{"formula": "strontium oxide (SrO)", "sg": "Fm-3m", "case": "Fe_i, in the growth limit that most favours this defect", "xc": "ML-r2SCAN with HSE06 band edges", "remark": "further charges may be stable", "formation energy with the Fermi level at midgap [eV]": 3.6}
{"formula": "ordered RaSi0.75Ge0.25O3", "sg": "P-1", "case": "F_O, in the growth limit that most favours this defect", "xc": "ML-r2SCAN with HSE06 band edges", "remark": "further charges may be stable", "formation energy with the Fermi level at midgap [eV]": 0.7}
{"formula": "Ga3AlN4", "sg": "Pm", "case": "Mn on Al's site", "xc": "an ML model of the study of a defect (r2SCAN, against HSE06's band edges, with one trapped carrier's self-interaction removed)", "remark": "further charges may be stable", "formation energy of the defect with the Fermi level at mid-gap, under growth conditions that favour it [eV]": 1.4}
{"formula": "Zn3HgS4", "sg": "P-43m", "case": "Hg on Zn's site, in the growth that favours it most", "xc": "ML-r2SCAN with HSE06 band edges", "remark": "further charges may be stable", "formation energy with the Fermi level at midgap [eV]": 0.1}
{"formula": "Be2Ge2As3P", "sg": "C2", "case": "N on As's site", "xc": "an ML model of the study of a defect (r2SCAN, against HSE06's band edges)", "remark": "further charges may be stable", "formation energy of the defect with the Fermi level at mid-gap, under growth conditions that favour it [eV]": 2.6}
{"formula": "K2MgCl4", "sg": "P1", "case": "Mg on Cl's site, in the growth that favours it most", "xc": "ML-r2SCAN with HSE06 band edges", "remark": "further charges may be stable", "formation energy with the Fermi level at midgap [eV]": 0.6}
{"formula": "SrSiO3", "sg": "C2/c", "case": "H_i, in the growth limit that most favours this defect", "xc": "ML-r2SCAN with HSE06 band edges", "remark": "further charges may be stable", "formation energy with the Fermi level at midgap [eV]": 1.1}
{"formula": "ordered Hg0.5Cd0.25Zn0.25S", "sg": "I-42m", "case": "Bi_S, in the growth limit that most favours this defect", "xc": "ML-r2SCAN with HSE06 band edges", "remark": "further charges may be stable", "formation energy with the Fermi level at midgap [eV]": 2.0}
{"formula": "magnesium tin oxide (Mg3SnO5)", "sg": "Cmcm", "case": "V_Mg, in the growth limit that most favours this defect", "xc": "ML-r2SCAN with HSE06 band edges", "remark": "further charges may be stable", "formation energy with the Fermi level at midgap [eV]": 2.0}
{"formula": "AgPS", "sg": "Pnma", "case": "Ag vacancy, in the growth that favours it most", "xc": "ML-r2SCAN with HSE06 band edges", "remark": "further charges may be stable", "formation energy with the Fermi level at midgap [eV]": 0.3}
{"formula": "indium telluride (InTe)", "sg": "R3m", "case": "Sb_Te, in the growth limit that most favours this defect", "xc": "ML-r2SCAN+rVV10 with HSE06 band edges", "remark": "further charges may be stable", "formation energy with the Fermi level at midgap [eV]": 0.3}
{"formula": "AlSiAsO6", "sg": "P42nm", "case": "Br_i", "xc": "an ML model of the study of a defect (r2SCAN, against HSE06's band edges)", "remark": "further charges may be stable", "formation energy of the defect with the Fermi level at mid-gap, under growth conditions that favour it [eV]": 8.7}
{"formula": "CdInAsS", "sg": "R3m", "case": "Mg on Cd's site, in the growth that favours it most", "xc": "ML-r2SCAN+rVV10 with HSE06 band edges", "remark": "further charges may be stable", "formation energy with the Fermi level at midgap [eV]": 0.4}
{"formula": "HfNCl", "sg": "R-3m", "case": "S on Cl's site", "xc": "an ML model of the study of a defect (r2SCAN+rVV10, against HSE06's band edges, with one trapped carrier's self-interaction removed)", "remark": "further charges may be stable", "formation energy of the defect with the Fermi level at mid-gap, under growth conditions that favour it [eV]": 0.8}
{"formula": "CaCdInTe2S", "sg": "I-42d", "case": "Te on Cd's site, in the growth that favours it most", "xc": "ML-r2SCAN+rVV10 with HSE06 band edges", "remark": "further charges may be stable", "formation energy with the Fermi level at midgap [eV]": 1.3}
{"formula": "indium sulfide (InS)", "sg": "Pnnm", "case": "Mn_In", "xc": "an ML model of the study of a defect (r2SCAN, against HSE06's band edges, with one trapped carrier's self-interaction removed)", "remark": "further charges may be stable", "formation energy of the defect with the Fermi level at mid-gap, under growth conditions that favour it [eV]": 1.2}
{"formula": "bismuth copper titanium oxide (Bi2CuTiO6)", "sg": "P21/c", "case": "F_O, in the growth limit that most favours this defect", "xc": "ML-r2SCAN with HSE06 band edges", "remark": "further charges may be stable", "formation energy with the Fermi level at midgap [eV]": 0.1}
{"formula": "PtGeSe", "sg": "Pca21", "case": "F_Se, in the growth limit that most favours this defect", "xc": "ML-r2SCAN with HSE06 band edges", "remark": "further charges may be stable", "formation energy with the Fermi level at midgap [eV]": 1.0}
{"formula": "In4Te2S", "sg": "Pnnm", "case": "Te on In's site, in the growth that favours it most", "xc": "ML-r2SCAN+rVV10 with HSE06 band edges", "remark": "further charges may be stable", "formation energy with the Fermi level at midgap [eV]": 1.3}
{"formula": "gadolinium hafnium oxide (Gd2Hf2O7)", "sg": "C2/m", "case": "Mn_Hf, in the growth limit that most favours this defect", "xc": "ML-r2SCAN with HSE06 band edges", "remark": "further charges may be stable", "formation energy with the Fermi level at midgap [eV]": 1.4}
{"formula": "lithium indium tungsten oxide (LiInW3O8)", "sg": "P3m1", "case": "In_Li, in the growth limit that most favours this defect", "xc": "ML-r2SCAN with HSE06 band edges", "remark": "further charges may be stable", "formation energy with the Fermi level at midgap [eV]": 1.8}
{"formula": "lead magnesium selenide (Pb3Mg2Se5)", "sg": "R-3m", "case": "H_i", "xc": "an ML model of the study of a defect (r2SCAN, against HSE06's band edges)", "remark": "further charges may be stable", "formation energy of the defect with the Fermi level at mid-gap, under growth conditions that favour it [eV]": 1.7}
{"formula": "AlGaTeS2", "sg": "Pnma", "case": "Ta_Al", "xc": "an ML model of the study of a defect (r2SCAN, against HSE06's band edges)", "remark": "further charges may be stable", "formation energy of the defect with the Fermi level at mid-gap, under growth conditions that favour it [eV]": 1.9}
{"formula": "Gd3MgHO5", "sg": "Cmc21", "case": "Gd_H, in the growth limit that most favours this defect", "xc": "ML-r2SCAN with HSE06 band edges", "remark": "further charges may be stable", "formation energy with the Fermi level at midgap [eV]": 1.2}
{"formula": "lutetium plutonium sulfide (Lu2PuS5)", "sg": "Pnma", "case": "Pu_Lu, in the growth limit that most favours this defect", "xc": "ML-r2SCAN with HSE06 band edges", "remark": "further charges may be stable", "formation energy with the Fermi level at midgap [eV]": 0.2}
{"formula": "SiS2", "sg": "P21/c", "case": "Zn_Si", "xc": "an ML model of the study of a defect (r2SCAN+rVV10, against HSE06's band edges, with one trapped carrier's self-interaction removed)", "remark": "further charges may be stable", "formation energy of the defect with the Fermi level at mid-gap, under growth conditions that favour it [eV]": 1.5}
{"formula": "bismuth aluminum oxide (BiAlO3)", "sg": "Pnma", "case": "H_i", "xc": "an ML model of the study of a defect (r2SCAN, against HSE06's band edges)", "remark": "further charges may be stable", "formation energy of the defect with the Fermi level at mid-gap, under growth conditions that favour it [eV]": 1.3}
{"formula": "Ba8ScGa3Sb4O24", "sg": "R-3", "case": "V_O, in the growth limit that most favours this defect", "xc": "ML-r2SCAN with HSE06 band edges", "remark": "further charges may be stable", "formation energy with the Fermi level at midgap [eV]": 0.5}
{"formula": "GaAl3N4", "sg": "P-43m", "case": "Pm on Ga's site, in the growth that favours it most", "xc": "ML-r2SCAN with HSE06 band edges", "remark": "further charges may be stable", "formation energy with the Fermi level at midgap [eV]": 3.0}
{"formula": "Ca3Ge2As4", "sg": "P21/c", "case": "interstitial H, in the growth that favours it most", "xc": "ML-r2SCAN with HSE06 band edges", "remark": "further charges may be stable", "formation energy with the Fermi level at midgap [eV]": 1.4}
{"formula": "terbium copper tin sulfide (Tb3CuSnS7)", "sg": "P63", "case": "Y_Tb, in the growth limit that most favours this defect", "xc": "ML-r2SCAN+rVV10 with HSE06 band edges", "remark": "further charges may be stable", "formation energy with the Fermi level at midgap [eV]": 0.1}
{"formula": "Ba(AsF6)F", "sg": "P-1", "case": "S_F, in the growth limit that most favours this defect", "xc": "ML-r2SCAN with HSE06 band edges", "remark": "further charges may be stable", "formation energy with the Fermi level at midgap [eV]": 2.2}